1. LaRh₂/Ga₂AsP(110) interface: ML-r2SCAN interfacial energy per unit area (γ_int) -0.2 J/m^2
2. CaMg₃Ni₂H₈ (P1̄, #2): ML-r2SCAN high-frequency dielectric constant 6.1
3. Sc₄HfBi₃ (R3̄m, #166): ML-r2SCAN formation enthalpy -0.5 eV atom⁻¹
4. orthorhombic BaPd(010) covered by cubic LaPt₂(100): ML-r²SCAN+rVV10 (remark: this method failed a lab check) work per unit area to separate the interface into two free surfaces 1.6 J/m^2
5. BaAgIn₂ (Pnma, #62), (211) surface: ML-r2SCAN electron work function 3.2 eV
6. a-Se₃₅Ge₃₄As₁₈Si₁₃: an ML model of a learned potential specific mass 4.3 g/cm^3
7. cubic Nb₃Sn(111) covered by hexagonal Ta₃AlC₂(0001): ML-r²SCAN+rVV10 (remark: this method failed a lab check) work per unit area to separate the interface into two free surfaces 4.3 J/m^2
8. Sr₂NiAu₃Ga₄ (P4̄m2, #115): ML-r2SCAN Drude plasma energy ħΩ_p 4.8 eV
9. amorphous Nb53Fe31Si16 oxide: ML-r²SCAN+rVV10 (remark: a learned potential made the glass) modulus of elasticity 70 GPa
10. 1L-ZrNCl in contact with RhTe₂: ML-r²SCAN+rVV10 unrelaxed W_sep 0.2 J/m^2
11. RbCr5S8 (C2/m): ML-r2SCAN CBM effective mass 2.3 m0
12. MgFeGa₂Cr₂O₈ (Imm2, #44), (110) surface: ML-RPBE H adsorption energy (RPBE) -0.2 eV